Predictions of a model fitted to DFT for known or invented materials:

| compound | space group | case | functional | remark | result |
|---|---|---|---|---|---|
| Zr2Cu3 | No. 166 | - | ML-r2SCAN meta-GGA | - | ωp 3.3 eV |
| I2TeSe2 | No. 12 | - | ML-r2SCAN+rVV10 | - | κL (avg., isotopically pure, 300 K, r2SCAN-BTE) 0.9 W/m-K |
| Sn3WO6 | No. 15 | H in an interstitial position | an ML model of the study of a defect (r2SCAN+rVV10, against HSE06's band edges) | further charges may be stable | defect formation energy at mid-gap under the most favorable growth conditions 0.8 eV |
| Ga2ZrO5 | No. 14 | - | ML-r2SCAN meta-GGA | - | effective mass of electrons 0.4 m_e |
| CuSi2O5 | P-1 | - | ML-r2SCAN+U | - | G 35 GPa |
| Fe5GeB2 | No. 140 | - | ML-r2SCAN meta-GGA | - | ωp 3.4 eV |
| Ca2Ni6SiC | No. 166 | - | ML-r2SCAN meta-GGA | - | B0 134 GPa |
| GdNi2Ga2 | No. 139 | - | ML-r2SCAN meta-GGA | - | B0 115 GPa |
| P-3m1 ZrSe2(0001) with a Fm-3m KF(100) overlayer | - | - | ML-r2SCAN+rVV10 with HSE06 band edges | - | ΔEv (KF relative to ZrSe2) -2.0 eV |
| Sr4Ag4Te3O3 | P1 | (011) surface, from the bulk band edges | ML-r2SCAN meta-GGA | - | valence band maximum below the vacuum level 4.2 eV |
| Y6MgAg5 | Immm | - | ML-r2SCAN meta-GGA | - | average linear thermal expansion coefficient at 300 K 13 ×10⁻⁶ K⁻¹ |
| ScSeI | No. 59 | - | ML-r2SCAN+rVV10 | - | κL (avg., isotopically pure, 300 K, r2SCAN-BTE) 4 W/m-K |